Learned estimates of DFT results for real and hypothetical materials (not calculations)

compound, symmetry, case, functional, formation enthalpy [eV]
Y3FeSi3, C2/m, "neutral silicon-site vacancy (V_Si), Si-rich growth conditions", ML-r²SCAN, 2.70